Si–Y–O–N glass (32 at.% Si, 5.2 at.% Y, 44.6 at.% O and 18.2 at.% N)
functional: ML-DFT (r2SCAN)
remark: a learned potential made the glass
form. energy: -2.40 eV/atom

La4Be3SnTe4 in P1
functional: ML-r²SCAN+rVV10
estimated bandgap: 0.00 eV